Machine-learning estimates, not calculations

compound & theory & remark & W$_{sep}$ [J/m²] \\
\hline
Li (111)/Mg$_3$Sb$_2$ (10$\bar{1}$1) & surrogate r²SCAN+rVV10 & this method failed a lab check: work of separation & 1.1 \\
ThN (111)/Ti$_5$Si$_3$ (0001) & surrogate r²SCAN+rVV10 & - & 3 \\
LaZn (100)/GaAs (100) & surrogate r²SCAN+rVV10 & this method failed a lab check: work of separation & 2.3 \\
Ba$_2$Nb$_5$O$_9$ (001)/PdAs$_2$ (100) & surrogate r²SCAN+rVV10 & - & 1.4 \\
Al (100)/CsBr (110) & surrogate r²SCAN+rVV10 & this method failed a lab check: work of separation & 0.3 \\
ScAs (100)/V (100) & surrogate r²SCAN+rVV10 & - & 2.5 \\
Cmcm Nb2B3(010) on Cmc21 WP2(010) & surrogate r²SCAN+rVV10 & - & 3.5 \\
I-42d AgAlTe2(110) on R-3m Sb2Te2Se(0001) & surrogate r²SCAN+rVV10 & - & 0.2 \\
Os (10$\bar{1}$0)/MgS (100) & surrogate r²SCAN+rVV10 & this method failed a lab check: work of separation & 1.4 \\
ScAl$_3$ (111)/GeSe (100) & surrogate r²SCAN+rVV10 & this method failed a lab check: work of separation & 0.9 \\
Mo$_3$Si (110)/Nb$_3$B$_2$ (100) & surrogate r²SCAN+rVV10 & - & 5.2 \\
Y$_3$Ge$_5$ (010)/Zr$_3$Al$_3$C$_5$ (0001) & surrogate r²SCAN+rVV10 & - & 2 \\